* I1 O13 Sn2 Ti4 Y1 (No. 4): ML-hybrid DFT (HSE06) static εr 25.7